Machine-learning estimates, not calculations

R32 Ni3S2(01-12)/Fm-3m ThSe(100) | surrogate r2SCAN+rVV10 | ideal work of separation (W_sep) 2.42 J/m2
P4_2/mnm RuO2(100)/I4/mmm TaNi2(110) | surrogate r2SCAN+rVV10 | ideal work of separation (W_sep) 3.95 J/m2
Pnma LaBO3(101)/Pnma LaYO3(001) | surrogate r2SCAN+rVV10 | ideal work of separation (W_sep) 1.21 J/m2
I4/mmm In(101) on Fm-3m LaSb(100) | surrogate r2SCAN+rVV10 | ideal work of separation (W_sep) 0.92 J/m2
Pm-3m AuZn(100)/R-3m MoB2(10-14) | surrogate r2SCAN+rVV10 | ideal work of separation (W_sep) 3.04 J/m2
P-3m1 Ta2C(10-10) on Fm-3m ZrN(100) | surrogate r2SCAN+rVV10 | ideal work of separation (W_sep) 3.71 J/m2
Pm-3n Nb3Sn(100)/Fm-3m Cu(111) | surrogate r2SCAN+rVV10 | ideal work of separation (W_sep) 3.12 J/m2
I4_1md NbAs(103)/I222 Ag2BaSnS4(100) | surrogate r2SCAN+rVV10 (remark: this method failed a lab check: work of separation) | ideal work of separation (W_sep) 0.84 J/m2